formula & theory & remark & predicted Tauc band gap [eV] \\
\hline
a-Sb35Sn31Si26Te8 & ML-r2SCAN with HSE06's shift & a learned potential made the glass; this method failed a lab check & 0.3 \\
a-Lu0.51Y0.49O1.21N0.2 & ML-r2SCAN with HSE06's shift & a learned potential made the glass; this method failed a lab check & 3.7 \\